Crystal	Space group	Case	Method	Remark	Result
C15H16O4	Pmn21	(010) surface plane	an ML model of the study of adsorption in HSE06 (starting from r²SCAN's structures)	-	energy of oxygen adsorption with the Heyd–Scuseria–Ernzerhof (HSE06) functional 2.79 eV
In0.125Al0.1875Ga0.6875As0.5625P0.4375/GaAs0.3125P0.6875 on In0.25Al0.75P(110)	-	-	ML-HSE06 + SOC	this method failed a lab check	valence band lineup (first layer measured from the second layer) 0.05 eV
Mg2CaNa4Ge2N6	C2/m	(100) surface plane	ML-r²SCAN	-	surface energy γ 0.78 J/m^2
Ge2Se	Pnma	-	ML-r²SCAN	-	bulk resistivity at room temperature 64 μΩ·cm
Cd2Nb2O7	Cmc21	Li on Cd's site, in the growth that favours it most	ML-r²SCAN with HSE06 band edges	further charges may be stable	formation energy for EF in the middle of the band gap 0.66 eV
PtCu2	Immm	(015) surface plane	ML-r²SCAN+rVV10	-	work function φ 5.07 eV
GaN(10-10)/NbPt2 interface	-	-	ML-r²SCAN with HSE06 band edges	this method failed a lab check	electron barrier height 1.02 eV
Ir3RhZn2S8	P-43m	substitutional chromium impurity at the rhodium site (Cr_Rh)	ML-DD-RSH-CAM	further charges may be stable	(+/0) level relative to the valence band maximum 0.01 eV
non-crystalline Ta0.22Te0.46Se0.32	-	-	ML-r²SCAN	a learned potential made the glass	low-frequency dielectric constant 21.1
amorphous Mn34Al50Ca16	-	-	ML-r²SCAN	a learned potential made the glass; the modulus is about 15% above a fully relaxed glass's	Young's modulus 74 GPa
KDy(CO3)2	C2/c	(001) surface, from the bulk band edges	ML-r²SCAN	4f levels left out	IP 7.07 eV
hexagonal Cu1 O7 Sn1 Tb3	#173	antisite tin on the terbium sublattice	ML-r²SCAN with HSE06 band edges	further charges may be stable; 4f levels left out	(0/-) level relative to the valence band maximum 1.36 eV
MgIrCa2	R3m	-	ML-r²SCAN+rVV10	-	unscreened plasma frequency 3.72 eV
non-crystalline silicon aluminum oxynitride (Al/(Si+Al) = 0.07, N/(N+O) = 0.31)	-	-	an ML model of a learned potential	-	density 2.56 g/cc
NiMg3Ba	P21/m	-	ML-r²SCAN	-	formation energy -0.01 eV per atom
amorphous Bi60Pb40 oxide	-	-	ML-r²SCAN	a learned potential made the glass	low-frequency dielectric constant 21.6
NbMgLaCaO6	Pc	(010) surface plane	ML-r²SCAN	-	surface energy γ 1.31 J/m^2
Nb4N5	I4/m	(001) surface	an ML model of the study of adsorption in HSE06+D4 (starting from r²SCAN's structures)	-	sulfur adsorption energy E_ads at the HSE06-D4 level -1.02 eV
Sr6GeN2S	Pmn21	(010) surface plane	ML-r²SCAN	-	surface energy γ 0.66 J/m^2
BaYO3	R-3c	(10-14) surface	ML-RPBE	-	E_ads(O) from RPBE 2.04 eV
Pd13Si2	P-1	(131) surface plane	ML-RPBE	-	work function φ 4.82 eV
Zn4Cu2Sr9O14	C2/m	(001) surface plane, from the bulk band edges	ML-HSE06	-	IP 5.10 eV
Os3CrTaZrSc2	P-6	(21-31) surface plane	ML-r²SCAN	-	surface energy γ 2.53 J/m^2
TaLa2S6	P21/c	-	ML-r²SCAN	-	bulk modulus K 52 GPa
O dissolved in Al at 650 K	-	-	ML-r²SCAN	-	grain boundary segregation free energy -0.31 eV
CuSe2(010) (Pnnm)/GdAlO3(100) (Pnma) interface, coincidence cell 3	-	-	ML-r²SCAN+rVV10 with HSE06 band edges	this method failed a lab check; 4f levels left out	electron barrier height 4.19 eV
non-crystalline Al0.62Si0.25Lu0.09Ba0.04O1.605	-	-	ML-r²SCAN+rVV10	a learned potential made the glass	density 3.63 g/cc
CoSi2(111)/single-layer MoTe2 junction	-	-	ML-r²SCAN+rVV10 with HSE06 band edges	this method failed a lab check	electron barrier height 1.08 eV
Fm-3m K2PdCl6(111) on Pnnm InS(010), fit 2	-	-	ML-r²SCAN+rVV10 with HSE06 band edges	-	valence band lineup (film measured from the substrate) -1.32 eV
Mn4Mg2Si2Te4S3O	P-1	-	ML-HSE06	-	static relative permittivity 11.8
non-crystalline In0.1Te0.65S0.25	-	-	ML-r²SCAN+rVV10	a learned potential made the glass	energy of formation -0.04 eV per atom
CrY6O2	Pmm2	-	ML-r²SCAN+rVV10	-	formation energy -1.36 eV per atom